Estimates, from a fitted model

Columns: ML-estimated electrical resistivity [microhm-centimetres]; ML-estimated tensile modulus [GPa]; ML-estimated rigidity [GPa]; ML-estimated Debye temperature [K]; ML-estimated volume per atom [Å³ per atom]
ScCr6Sn6 is 181, 133, 54, 350, 17.87
Mn3Au2 is 23.6, 135, 52, 270, 16.05
Sm0.85Y0.15 is 112, 49.1, 19, 170, 33.2
LaCoAs2 is 146, 125, 49, 320, 20.2
KGa2Au3 is 33.3, 65, 23, 190, 20.6
Li2N2SrZr2 is 91, 108, 44, 360, 16.73
Zr2NiSe is 173, 154, 57, 320, 18.07
HoGaNi6Ge5 is 51, 158, 60, 360, 13.89
Y3Au3Pd is 77, 77, 26, 190, 21.8
Co2Fe3 is 7.6, 217, 80, 480, 11.72
Lu1.8Er0.2FeAl4Ge2 is 62, 135, 55, 340, 18.03
LaMn4Ga8 is 106, 142, 57, 340, 16.32
Os3C is 41.3, 469, 190, 420, 11.98
YbIr2Au20 is 19.3, 93, 33, 160, 17.09
YAgC is 97, 139, 55, 330, 17.25
LaCu5 is 24.7, 85, 31, 270, 15.86
Zr2In5 is 38.7, 127, 50, 270, 22.6
Zr3Ge is 125, 156, 59, 280, 20.8
Ti2Mn is 52, 139, 54, 430, 15.10
CuNb2Se4 is 265, 89, 35, 240, 20.3
Mn0.9Fe0.1 is 151, 179, 71, 420, 12.52
Ir2Rh2O7 is 30.5, 233, 90, 430, 10.62
LaOs2As2 is 134, 164, 64, 260, 18.55
HfWTaNbN4 is 89, 465, 190, 540, 10.86